Estimates for ideal, clean interfaces

Formula & Method & Remark & Work of separation [J m-2] \\
\hline
cubic Cu₁₅Si₄(100)/cubic HfC(100) interface & ML-estimated r2SCAN+rVV10 & - & 2.46 \\
Cd(0001)/rutile-type TiO₂(100) & ML-estimated r2SCAN+rVV10 & this method failed a lab check: a work of adhesion's change between two substrates & 0.5 \\
P-6m2 MoP(10-11) on Pnma Ir3Si4(100) & ML-estimated r2SCAN+rVV10 & - & 3.48 \\
C2/m TiO(001) on P213 RuSi(100) & ML-estimated r2SCAN+rVV10 & this method failed a lab check: work of separation & 2.77 \\
cubic TiW(110) [bcc (110)]/tetragonal FeF₂(110) interface & ML-estimated r2SCAN+rVV10 & this method failed a lab check: work of separation & 2.12 \\
hexagonal Os(0001)/cubic Cu₃Au(111) interface & ML-estimated r2SCAN+rVV10 & - & 4.21 \\
cubic VTc(110)/hexagonal YGa₂(0001) interface & ML-estimated r2SCAN+rVV10 & - & 3.44 \\
hexagonal Sc₅Ge₃(0001)/rhombohedral YOF(011̄2) interface & ML-estimated r2SCAN+rVV10 & this method failed a lab check: work of separation & 1.45 \\
Cmcm TaB(111) on P4/mbm Hf3Ge2(100) & ML-estimated r2SCAN+rVV10 & - & 3.87 \\
cubic RuAl(100)/tetragonal CuInTe₂(001) interface & ML-estimated r2SCAN+rVV10 & this method failed a lab check: work of separation & 2.89 \\
Pm-3m Ca3SnO(100) on P-3m1 BaMg2Bi2(10-11) & ML-estimated r2SCAN+rVV10 & - & 0.86 \\
tetragonal ZnF₂(110)/tetragonal OsAl₂(001) interface & ML-estimated r2SCAN+rVV10 & - & 1.52 \\
cubic TiW(100) [bcc (100)]/rhombohedral Y₂C(101̄4) interface & ML-estimated r2SCAN+rVV10 & - & 2.47 \\
P42/n Zr3Si(100) on Pnma Cs2S(100) & ML-estimated r2SCAN+rVV10 & this method failed a lab check: work of separation & 0.94 \\
cubic HoTl(110)/monoclinic Zn₃Mo₂O₉(001) interface & ML-estimated r2SCAN+rVV10 & this method failed a lab check: work of separation & 2.23 \\
tetragonal V₃B₂(100)/rhombohedral CaSnF₆(011̄2) interface & ML-estimated r2SCAN+rVV10 & this method failed a lab check: work of separation & 2.42 \\